Surrogate-model predictions

Crystal & Theory & Remark & Result \\
\hline
Fm-3m BaF2(110) on F-43m CuI(110) & estimated r2SCAN+rVV10 & - & work per unit area to separate the interface into two free surfaces 0.41 J m-2 \\
I41/amd MoB(001) on R-3m Ti5Al2C3(0001) & estimated r2SCAN+rVV10 & - & work per unit area to separate the interface into two free surfaces 5.16 J m-2 \\
cubic LaZn(100)/SiO₂(001) [I-42d] stack & estimated r2SCAN+rVV10 & this method failed a lab check: work of separation & work per unit area to separate the interface into two free surfaces 2.75 J m-2 \\
hexagonal Nb₃Se₄(11-20)/TiSi₂(010) [Cmcm] stack & estimated r2SCAN+rVV10 & - & work per unit area to separate the interface into two free surfaces 1.94 J m-2 \\
Cmcm Nb2B3(010) on P6/mmm AlB2(0001) & estimated r2SCAN+rVV10 & - & work per unit area to separate the interface into two free surfaces 4.7 J m-2 \\
TiSi₂(111) [Fddd]/orthorhombic Ge₂ON₂(100) stack & estimated r2SCAN+rVV10 & this method failed a lab check: work of separation & work per unit area to separate the interface into two free surfaces 2.4 J m-2 \\
Ti(0001) bonded to Na₂O(110) & estimated r2SCAN+rVV10 & this method failed a lab check: a work of adhesion's change between two substrates & reversible work per unit area to separate the interface into two free surfaces 2.03 J m-2 \\
marcasite-type OsSb₂(010)/trigonal SnS₂(0001) stack & estimated r2SCAN+rVV10 & - & work per unit area to separate the interface into two free surfaces 0.29 J m-2 \\
P21/m HfTe3(001) on P-6m2 WC(10-10) & estimated r2SCAN+rVV10 & - & work per unit area to separate the interface into two free surfaces 0.64 J m-2 \\
orthorhombic PdSe₂(001)/orthorhombic CsPbBr₃(010) stack & estimated r2SCAN+rVV10 & - & work per unit area to separate the interface into two free surfaces 0.36 J m-2 \\
rhombohedral LaAlO₃(01-12)/monoclinic Bi₂In₄S₉(001) stack & estimated r2SCAN+rVV10 & - & work per unit area to separate the interface into two free surfaces 0.93 J m-2 \\
Be(0001) bonded to Ti-ended Ti₅Si₃(0001) & estimated r2SCAN+rVV10 & this method has passed no lab check, and failed one on pairs that react & reversible work per unit area to separate the interface into two free surfaces 3.1 J m-2 \\
orthorhombic VB(010)/cubic InAs(100) stack & estimated r2SCAN+rVV10 & this method failed a lab check: work of separation & work per unit area to separate the interface into two free surfaces 3.07 J m-2 \\
Cmcm Hf3AlN(001) on I4/mmm RbAgO(101) & estimated r2SCAN+rVV10 & this method failed a lab check: work of separation & work per unit area to separate the interface into two free surfaces 2.42 J m-2 \\
α-Co₂Si(100)/face-centered cubic Pd(100) stack & estimated r2SCAN+rVV10 & - & work per unit area to separate the interface into two free surfaces 4.27 J m-2 \\
body-centered cubic W(100)/orthorhombic CdP₂(010) stack & estimated r2SCAN+rVV10 & this method failed a lab check: work of separation & work per unit area to separate the interface into two free surfaces 3.18 J m-2 \\